ML estimates for possibly hypothetical materials.

With ML-r2SCAN, we obtain for the interchange of one V atom and one Rh atom in VFeRh₂ intermetallic in P4/mmm, No. 123 (charge: 0) an energy cost of swapping two nearby atoms of 0.82 eV. Calculations on the interchange of one Tc atom and one N atom in Nb₂Tc₃CN in F4̄3m, No. 216 (charge: 0) with ML-r2SCAN yield an energy cost of swapping two nearby atoms of 5.17 eV.